In what follows, the ML-estimated a-axis lattice constant of Ni₄Sb₂Si [I4/mcm] is taken as 6.23 Å.